Estimates for ideal, clean interfaces

ML-predicted r²SCAN+rVV10 run on Pm-3m AuZn(110) on Pn-3m Ag2O(100) (remark: this method failed a lab check: work of separation) finished: ideal work of separation = 2.09 J/m2
ML-predicted r²SCAN+rVV10 run on Im-3m Li (110) grown on Fm-3m PaN (100) finished: ideal work of separation = 1.32 J/m2
ML-predicted r²SCAN+rVV10 run on Pm-3m MgAu (100) grown on Pm-3m HfIr3 (110) finished: ideal work of separation = 3.64 J/m2
ML-predicted r²SCAN+rVV10 run on Si-ended CoSi (111) covered by Ta (110) (remark: this method has passed no lab check, and failed one on pairs that react) finished: ideal work of separation = 4.75 J/m2
ML-predicted r²SCAN+rVV10 run on P63/mmc Ti3AlC2(0001) on P63/mmc SrAgP(0001) (remark: this method failed a lab check: work of separation) finished: ideal work of separation = 2.82 J/m2
ML-predicted r²SCAN+rVV10 run on P4/mmm TiAl(001) on P63/mmc InGaO3(0001) (remark: this method failed a lab check: work of separation) finished: ideal work of separation = 3.89 J/m2
ML-predicted r²SCAN+rVV10 run on NaTaO3 (010) covered by Sr (111) (remark: this method failed a lab check: a work of adhesion's change between two substrates) finished: ideal work of separation = 0.96 J/m2
ML-predicted r²SCAN+rVV10 run on brookite-type TiO2 (110) covered by Ag (001) (remark: this method failed a lab check: a work of adhesion's change between two substrates) finished: ideal work of separation = 0.77 J/m2
ML-predicted r²SCAN+rVV10 run on Ta(110) on VSi2(11−21) (C40 structure) (remark: this method has passed no lab check, and failed one on pairs that react) finished: ideal work of separation = 4.31 J/m2
ML-predicted r²SCAN+rVV10 run on I4/mmm Gd2BiO2 (001) grown on I4/mmm Bi2O2Se (112) (remark: this method failed a lab check: work of separation) finished: ideal work of separation = 2.36 J/m2
ML-predicted r²SCAN+rVV10 run on Im-3m Cs (100) grown on F-43m TmNiSb (110) (remark: this method failed a lab check: work of separation) finished: ideal work of separation = 0.8 J/m2
ML-predicted r²SCAN+rVV10 run on P-1 HfZrO4 (001) [baddeleyite (001)] grown on Cmce FeSi2 (010) finished: ideal work of separation = 1.25 J/m2
ML-predicted r²SCAN+rVV10 run on Pbcn BiVO4 (001) grown on Pmc2_1 ScAlN2 (100) [wurtzite (11-20)] finished: ideal work of separation = 2.28 J/m2
ML-predicted r²SCAN+rVV10 run on Pa-3 PdAs2 (100) grown on Pm-3m ZrIr3 (100) finished: ideal work of separation = 3.32 J/m2
ML-predicted r²SCAN+rVV10 run on Im-3m Cr (100) grown on Pm-3n Mo3Si (111) finished: ideal work of separation = 4.06 J/m2
ML-predicted r²SCAN+rVV10 run on P6_3/mmc NiAs (10-10) grown on P6_3/mmc Be (10-11) finished: ideal work of separation = 1.91 J/m2